Estimated by a model fitted to DFT

According to ML-r2SCAN+rVV10, the Hf5Ge3(10-10)/tetragonal BaTiO3(110) interface (remark: this method failed a lab check: work of separation) has a work of separation (WoS) of 2.58 J/m².
At the ML-r2SCAN+rVV10 level, a Li(110) coating on VSi2(0001) (remark: this method has passed no lab check, and failed one on pairs that react) shows an interfacial cleavage energy of 1.8 J/m².
At the ML-r2SCAN+rVV10 level, the AlB2(0001)/NiGe(001) interface shows a work of separation (WoS) of 2.45 J/m².
At the ML-r2SCAN+rVV10 level, the CrGeTe3(0001)/BaF2(111) interface shows a work of separation (WoS) of 0.25 J/m².
At the ML-r2SCAN+rVV10 level, the Pd(111)/Sr4P2O(001) interface (remark: this method failed a lab check: work of separation) shows a work of separation (WoS) of 1.93 J/m².
At the ML-r2SCAN+rVV10 level, the NbSi2(10-10)/YNi2(100) interface shows a work of separation (WoS) of 3.92 J/m².
According to ML-r2SCAN+rVV10, the Ti(0001)/cubic ZnS(110) interface (remark: this method failed a lab check: work of separation) has a work of separation (WoS) of 2.66 J/m².
At the ML-r2SCAN+rVV10 level, the Zr5Al3C(0001)/TiGe2(001) interface shows a work of separation (WoS) of 3.2 J/m².
At the ML-r2SCAN+rVV10 level, the Ga3PO7(11-20)/BaS(100) interface shows a work of separation (WoS) of 1.77 J/m².
At the ML-r2SCAN+rVV10 level, the Ta2C(0001)/Pt3Ge(211) interface shows a work of separation (WoS) of 5.23 J/m².
At the ML-r2SCAN+rVV10 level, the β-Co(100)/YNiSb(100) interface (remark: this method failed a lab check: work of separation) shows a work of separation (WoS) of 2.21 J/m².
At the ML-r2SCAN+rVV10 level, the LaGa2(0001)/BaCu2O2(100) interface (remark: this method failed a lab check: work of separation) shows a work of separation (WoS) of 1.64 J/m².
At the ML-r2SCAN+rVV10 level, Ru(0001) on GaN(11−20) (wurtzite structure) (remark: this method failed its lab check) shows an interfacial cleavage energy of 2.53 J/m².
According to ML-r2SCAN+rVV10, the PdHg(110)/LaRh(010) interface has a work of separation (WoS) of 2.05 J/m².
At the ML-r2SCAN+rVV10 level, P3121 IrGe4(10-11) on Pm-3m AuZn(100) shows a work of separation (WoS) of 2.09 J/m².
At the ML-r2SCAN+rVV10 level, P42/mnm SnO2(110) on Fm-3m CaF2(110) shows a work of separation (WoS) of 1.12 J/m².
According to ML-r2SCAN+rVV10, P63/mmc VP(10-10) on Fm-3m LiH(100) (remark: this method failed a lab check: work of separation) has a work of separation (WoS) of 0.38 J/m².
At the ML-r2SCAN+rVV10 level, an In(101) coating on V-terminated SrVO3(001) (remark: this method has passed no lab check, and failed one on pairs that react) shows an interfacial cleavage energy of 0.8 J/m².
At the ML-r2SCAN+rVV10 level, the LaInO3(110)/ScAlN2(100) [wurtzite (11-20)] interface shows a work of separation (WoS) of 2.54 J/m².
At the ML-r2SCAN+rVV10 level, CuPd(110) on KBr(110) (rock salt structure) (remark: this method failed a lab check: a work of adhesion's change between two substrates) shows an interfacial cleavage energy of 0.64 J/m².
According to ML-r2SCAN+rVV10, the PtSe2(0001)/TaO2(101) interface has a work of separation (WoS) of 0.8 J/m².
According to ML-r2SCAN+rVV10, Pm-3m TiIr3(110) on R-3m Bi2GeTe4(0001) (remark: this method failed a lab check: work of separation) has a work of separation (WoS) of 2.29 J/m².
According to ML-r2SCAN+rVV10, Pnnm Pd2B(110) on Im-3m W(110) has a work of separation (WoS) of 3.75 J/m².
According to ML-r2SCAN+rVV10, the LaMg2(110)/Sn(100) interface has a work of separation (WoS) of 2.06 J/m².